Estimates for ideal, clean interfaces

[ML-estimated r²SCAN+rVV10] VP(10-10)/Ru(10-10): work of separation W_sep = 4.24 J/m²
[ML-estimated r²SCAN+rVV10] ZrS(001)/TaGe2(10-11): work of separation W_sep = 1.23 J/m²
[ML-estimated r²SCAN+rVV10] CaO(100)/CoAsS(100): work of separation W_sep = 0.56 J/m²
[ML-estimated r²SCAN+rVV10] Ru(0001)/ZnSe(111)A (remark: this method failed a lab check: work of separation): work of separation W_sep = 1.62 J/m²
[ML-estimated r²SCAN+rVV10] Zr(0001) on Ta-ended TaN(10−11) (tungsten carbide structure) (remark: this method has passed no lab check, and failed one on pairs that react): work of separation W_sep = 4.33 J/m²
[ML-estimated r²SCAN+rVV10] Ti2N(111)/BAsO4(100) (remark: this method failed a lab check: work of separation): work of separation W_sep = 4.43 J/m²
[ML-estimated r²SCAN+rVV10] P63/mmc Sr(10-10) on P42/mnm MgF2(110) (remark: this method failed a lab check: work of separation): work of separation W_sep = 0.64 J/m²
[ML-estimated r²SCAN+rVV10] Nb2B3(010)/TmTl(110): work of separation W_sep = 3.1 J/m²
[ML-estimated r²SCAN+rVV10] Pd(111)/SnS(100) (remark: this method failed a lab check: work of separation): work of separation W_sep = 1.78 J/m²
[ML-estimated r²SCAN+rVV10] YMg(110)/CoSi2(111): work of separation W_sep = 3.01 J/m²
[ML-estimated r²SCAN+rVV10] In(101)–B-terminated aluminium diboride-type NbB2(0001) interface (remark: this method has passed no lab check, and failed one on pairs that react): work of separation W_sep = 1.79 J/m²
[ML-estimated r²SCAN+rVV10] hexagonal NbN(10-11)/Ba2Bi2O5(100) (remark: this method failed a lab check: work of separation): work of separation W_sep = 2.15 J/m²
[ML-estimated r²SCAN+rVV10] TmAu(111)/Sr4P2O(101) (remark: this method failed a lab check: work of separation): work of separation W_sep = 1.57 J/m²
[ML-estimated r²SCAN+rVV10] HfSi(110)/SrNbO3(101): work of separation W_sep = 1.88 J/m²
[ML-estimated r²SCAN+rVV10] V3Ge(100)/ZnSiO3(110) (remark: this method failed a lab check: work of separation): work of separation W_sep = 2.14 J/m²
[ML-estimated r²SCAN+rVV10] Hf(0001) on SrO(001) (rock salt structure) (remark: this method failed a lab check: a work of adhesion's change between two substrates): work of separation W_sep = 1.28 J/m²
[ML-estimated r²SCAN+rVV10] Mo3Ga(100)/Ta(100): work of separation W_sep = 4.91 J/m²
[ML-estimated r²SCAN+rVV10] MoP(10-10)/IrO2(100): work of separation W_sep = 2.72 J/m²
[ML-estimated r²SCAN+rVV10] P63/mmc Sc2O2S(0001) on Fdd2 Ba3P4(100): work of separation W_sep = 0.83 J/m²
[ML-estimated r²SCAN+rVV10] Pm-3m TbZn(110) on F-43m GaSb(110) (remark: this method failed a lab check: work of separation): work of separation W_sep = 1.75 J/m²
[ML-estimated r²SCAN+rVV10] ScS(100)/TiGe2(010): work of separation W_sep = 1.13 J/m²
[ML-estimated r²SCAN+rVV10] P6/mmm MgB2(10-11) on P6/mmm YB2(11-20): work of separation W_sep = 2.45 J/m²
[ML-estimated r²SCAN+rVV10] ThRh3(100)/HfRu(111): work of separation W_sep = 5.17 J/m²
[ML-estimated r²SCAN+rVV10] Pd(110)/LaMg(110): work of separation W_sep = 4.36 J/m²
[ML-estimated r²SCAN+rVV10] Fm-3m Pt(110) on Fm-3m CaS(100) (remark: this method failed a lab check: work of separation): work of separation W_sep = 2.16 J/m²
[ML-estimated r²SCAN+rVV10] CaSe(100)/YCuO2(11-20): work of separation W_sep = 0.97 J/m²
[ML-estimated r²SCAN+rVV10] Pt(110)/Ba5Nb4O15(0001) (remark: this method failed a lab check: work of separation): work of separation W_sep = 0.95 J/m²
[ML-estimated r²SCAN+rVV10] BeTe(110)/Pb2OClF(010): work of separation W_sep = 0.59 J/m²
[ML-estimated r²SCAN+rVV10] TiIr3(110)/Fe4N(110): work of separation W_sep = 6.39 J/m²
[ML-estimated r²SCAN+rVV10] YMg(110)/CoSi(110): work of separation W_sep = 2.98 J/m²
[ML-estimated r²SCAN+rVV10] Cu(110)/AlNbO4(001) (remark: this method failed a lab check: work of separation): work of separation W_sep = 0.92 J/m²
[ML-estimated r²SCAN+rVV10] Cu3TaS4(100)/ZnGeP2(100): work of separation W_sep = 0.86 J/m²